Predictions of a model fitted to DFT for known or invented materials (not simulated directly).

ML-r2SCAN predicts that the (1-10) surface plane of Ga3Mg3N5 (P-1) has an ionization energy of 4.3 eV.
ML-PBE0 predicts that As4K2O12Sr (I-4) has an estimated Eg of 6.4 eV.
ML-r2SCAN predicts that K3Sr3Mg2S11O9 (Pc) has a hole effective mass mh* of 12 m₀.
ML-r²SCAN+rVV10 with HSE06 band edges gives the HfSiS–ZrSe2 monolayer interface (remark: this method failed a lab check) an electron injection barrier of 0.2 eV.